Estimates for ideal, clean interfaces

tetragonal Cr5B3(101)/tetragonal ThOS(001) was studied in estimated r²SCAN+rVV10 (remark: this method failed a lab check: work of separation), where its work of separation equals 2.2 J/m². Within estimated r²SCAN+rVV10, orthorhombic ZrSi(010)/orthorhombic HfSi(110) is found to have a work of separation of 2.6 J/m². Within estimated r²SCAN+rVV10, trigonal Ta2C(0001)/tetragonal AlGaAs2(001) [zincblende (100)] (remark: this method failed a lab check: work of separation) is found to have a work of separation of 2.6 J/m². R-3m Sb(0001) on C2/m As2Te3(001) was studied in estimated r²SCAN+rVV10 (remark: this method failed a lab check: work of separation), where its work of separation equals 0.3 J/m². Al3Sc(111) on top of Al-ended Nb2AlC(0001) was studied in estimated r²SCAN+rVV10 (remark: this method has passed no lab check, and failed one on pairs that react), where its work of separation equals 2.6 J/m². Within estimated r²SCAN+rVV10, orthorhombic PdSe2(001)/orthorhombic K2PtS2(011) is found to have a work of separation of 0.4 J/m². Within estimated r²SCAN+rVV10, cubic Ir(110)/orthorhombic HfSi2(010) is found to have a work of separation of 6.3 J/m². Within estimated r²SCAN+rVV10, orthorhombic NiGe(101)/orthorhombic RuAl2(101) (remark: this method failed a lab check: work of separation) is found to have a work of separation of 3.2 J/m². Fd-3m HfW2(111) on Fm-3m ZrO2(111) was studied in estimated r²SCAN+rVV10 (remark: this method failed a lab check: work of separation), where its work of separation equals 2.4 J/m². Within estimated r²SCAN+rVV10, tetragonal Pt2Si(112)/hexagonal Pd2Ge(10-10) is found to have a work of separation of 2.9 J/m². Within estimated r²SCAN+rVV10, Pm-3m ScAl3(110) on R-3m RbHoO2(0001) (remark: this method failed a lab check: work of separation) is found to have a work of separation of 0.3 J/m². Within estimated r²SCAN+rVV10, W(110) on top of RuO2(100) (remark: this method has passed no lab check, and failed one on pairs that react) is found to have a work of separation of 4.4 J/m². Within estimated r²SCAN+rVV10, R-3m NaInSe2(10-14) on Fm-3m NaF(100) is found to have a work of separation of 0.3 J/m². Im-3m Ra(110) on I-42m V3S(110) was studied in estimated r²SCAN+rVV10, where its work of separation equals 1.3 J/m². Within estimated r²SCAN+rVV10, Pm-3m YZn(110) on P63mc AlN(11-20) (remark: this method failed a lab check: work of separation) is found to have a work of separation of 1.9 J/m². Cmcm TiSi2(010) on Fd-3m YIr2(100) was studied in estimated r²SCAN+rVV10, where its work of separation equals 4.1 J/m².